Approximate values from a learned model for possibly hypothetical materials.

## triclinic C28H24Cd2N6O12 (space group P-1)
ML-HSE06 results
estimated band gap: 4.09 eV

## c-BN(001) with a PtSb overlayer
ML-r2SCAN results
interface energy: 4.83 J/m²

## SiO2(101) [I-42d]/HgCdTe2(001) [P-4m2] [zincblende (100)] junction
ML-r2SCAN+rVV10 with HSE06 band edges results
valence offset (film less substrate): -4.02 eV

## monoclinic Ti3TaN2 (space group P21/m)
ML-r2SCAN results
energy of formation: -1.33 eV per atom